Machine-learning estimates, not calculations

[ML-r²SCAN+rVV10] cubic CdSe(110) with a CuPN₂(101) overlayer: work of separation (WoS) = 1.07 J/m2
[ML-r²SCAN+rVV10] Pm-3m FeRh(100) on Pm-3m LuPd(100): work of separation (WoS) = 3.79 J/m2
[ML-r²SCAN+rVV10] Cu₃Sn(001) with a MoP(101̄0) overlayer: work of separation (WoS) = 1.65 J/m2
[ML-r²SCAN+rVV10] Si₂CN₄(100) with a PbTe(100) overlayer: work of separation (WoS) = 0.68 J/m2
[ML-r²SCAN+rVV10] Pt(100) with a Pt₃Si(111̄) overlayer: work of separation (WoS) = 3.91 J/m2
[ML-r²SCAN+rVV10] C2/m Ni3Sn4(001) on P4/nmm SrHCl(001) (remark: this method failed a lab check: work of separation): work of separation (WoS) = 0.33 J/m2
[ML-r²SCAN+rVV10] AlSb(100) with a RuO₂(110) overlayer (remark: this method failed a lab check: work of separation): work of separation (WoS) = 2.38 J/m2
[ML-r²SCAN+rVV10] Co₂FeGa(100) with a ZrTe₂(0001) overlayer: work of separation (WoS) = 1.38 J/m2
[ML-r²SCAN+rVV10] ScPt₃(110) with a Gd₂BiO₂(101) overlayer: work of separation (WoS) = 2.28 J/m2
[ML-r²SCAN+rVV10] SrCuAs(0001) with a Bi₂O₂Se(101) overlayer: work of separation (WoS) = 1.35 J/m2
[ML-r²SCAN+rVV10] P6/mmm YbSi2(11-20) on Pnma PtSi(011): work of separation (WoS) = 1.89 J/m2
[ML-r²SCAN+rVV10] LuTaO₄(010) with a PdCu₃(110) overlayer (remark: this method failed a lab check: work of separation): work of separation (WoS) = 0.85 J/m2